{"formula": "CsCl-type PrHg(100) on an orthorhombic Ta₃N₅(001) substrate", "xc": "ML-r2SCAN+rVV10 with HSE06 band edges", "remark": "this method failed a lab check; 4f levels left out", "Schottky barrier height for electrons [eV]": -0.02}
{"formula": "I4/mmm TaNi2(001) on P-3m1 HfS2(0001)", "xc": "ML-r2SCAN+rVV10 with HSE06 band edges", "remark": "this method failed a lab check", "Schottky barrier height for electrons [eV]": 0.27}
{"formula": "fcc Cu(100) on a tetragonal Ga₂AsP(100) [zincblende (110)] substrate", "xc": "ML-r2SCAN+rVV10 with HSE06 band edges", "remark": "this method failed a lab check", "Schottky barrier height for electrons [eV]": 1.04}
{"formula": "fcc Cu(111) on a cubic CsPbCl₃(100) substrate", "xc": "ML-r2SCAN+rVV10 with HSE06 band edges", "remark": "this method failed a lab check", "Schottky barrier height for electrons [eV]": 0.68}